Machine-learning estimates (not calculations).

amorphous 50.4B₂O₃-17.6Na₂O-31.9SiO₂ (mol%) was studied in ML-r2SCAN with HSE06's shift (remark: a learned potential made the glass; this method failed a lab check), where its predicted optical gap E_opt from Tauc extrapolation equals 7.10 eV. Within ML-r²SCAN, a (01-11)-oriented surface of Ca-Ni-In compound CaNi₂In₂ (No. 164) is found to have a work function Φ of 3.57 eV. the amorphous SiO₂/crystalline W₃Rh interface was studied in ML-r²SCAN (remark: a learned potential made the glass; this method failed a lab check), where its eWF equals 4.46 eV. Within ML-GGA-PBEsol, the (112) surface of RuB (I41/amd) is found to have a γ_surf of 2.72 J/m^2. amorphous Si60La36Ti4 oxide was studied in ML-r²SCAN (remark: a learned potential made the glass), where its formation energy equals -3.24 eV atom⁻¹. Within ML-r²SCAN, the Zr-Nb-Mn-Al compound Zr₃Nb₂MnAl₃ (No. 189) is found to have a shear modulus of elasticity of 62 GPa. Within ML-DD-RSH-CAM, the Vac_O defect in Ra₂MgC₆O₆N₆ (No. 148) (remark: further charges may be stable) is found to have a (0/1−) acceptor level above the valence band of 6.44 eV. Within ML-r²SCAN, Sc5PSe4 (R-3m) is found to have a ΔHf of -1.84 eV atom⁻¹. a Nb₆C₅/Ga₂AsSb(110) Schottky contact was studied in ML-r2SCAN with HSE06 band edges (remark: this method failed a lab check), where its electron Schottky barrier equals 0.03 eV. amorphous 73.4ZnO-26.6Ga₂O₃ (mol%) was studied in ML-r2SCAN+rVV10 (remark: a learned potential made the glass), where its formation energy equals -1.76 eV atom⁻¹. amorphous Hf0.7Ge0.3O2 on monolayer WS2 was studied in ML-r2SCAN with hybrid band edges (remark: a learned potential made the glass; this method failed a lab check), where its conduction-band offset ΔEc (insulator relative to the semiconductor) equals 1.45 eV. a TiB/ZnO(0001) Schottky contact was studied in ML-r2SCAN with HSE06 band edges (remark: this method failed a lab check), where its electron Schottky barrier equals -0.65 eV.